Approximate values: calculated results with some random noise added.

Here the valence offset (film less substrate) for rhombohedral CsICl$_2$ (01$\bar{1}$2)/orthorhombic BaGeO$_3$ (001) is given by approximate r²SCAN+rVV10 with HSE06 band edges as 0.95 eV.
The valence offset (film less substrate) obtained with approximate r²SCAN+rVV10 with HSE06 band edges for 4H SiC (11$\bar{2}$0)/orthorhombic CdP$_2$ (100) is about -0.44 eV.
The value we adopt for the approximate r²SCAN+rVV10 with HSE06 band edges valence offset (film less substrate) of tetragonal Bi$_2$MgO$_6$ (110)/tetragonal BaTiO$_3$ (110) is -1.0 eV.
With the approximate r²SCAN+rVV10 with HSE06 band edges functional, the valence offset (film less substrate) for P-43n Ag3PO4(110) on F-43m BAs(110) works out to -1.38 eV.
The entry for tetragonal BaSrTi$_2$O$_6$ (110) [perovskite (100)]/cubic CdS (110) records the approximate r²SCAN+rVV10 with HSE06 band edges valence offset (film less substrate) as -1.45 eV.
As for rhombohedral CdCN$_2$ (01$\bar{1}$2)/trigonal Ge$_2$Sb$_2$Te$_5$ (0001), the valence offset (film less substrate) with approximate r²SCAN+rVV10 with HSE06 band edges comes out at about -1.30 eV.
Going by approximate r²SCAN+rVV10 with HSE06 band edges, the valence offset (film less substrate) for triclinic HfZrO$_4$ (001) [baddeleyite (001)]/tetragonal SnO (001) should be about -3.18 eV.
Going by approximate r²SCAN+rVV10 with HSE06 band edges, the valence offset (film less substrate) for monoclinic Lu$_2$WO$_6$ (001)/orthorhombic YFeO$_3$ (100) should be about -0.9 eV.
Note that the approximate r²SCAN+rVV10 with HSE06 band edges valence offset (film less substrate) for rhombohedral Ba$_3$V$_2$O$_8$ (0001)/hexagonal Al$_5$C$_3$N (0001) is -3.53 eV.
Based on approximate r²SCAN+rVV10 with HSE06 band edges, the valence offset (film less substrate) for cubic Si (100)/tetragonal ZnP$_2$ (001) is estimated at 0.9 eV.
As for cubic RbI (100)/hexagonal BN (0001), the valence offset (film less substrate) with approximate r²SCAN+rVV10 with HSE06 band edges comes out at about 0.95 eV.
Entry for orthorhombic AgCd$_2$GaS$_4$ (010)/orthorhombic Ag$_3$PSe$_4$ (010): approximate r²SCAN+rVV10 with HSE06 band edges valence offset (film less substrate) = -0.61 eV.
The approximate r²SCAN+rVV10 with HSE06 band edges number for the valence offset (film less substrate) of monoclinic AlGa$_3$N$_4$ (010) [wurtzite (11-20)]/cubic LaAlO$_3$ (100) is 1.30 eV.
Note that the approximate r²SCAN+rVV10 with HSE06 band edges valence offset (film less substrate) for cubic ZnTe (110)/orthorhombic BiInO$_3$ (010) is 1.38 eV.
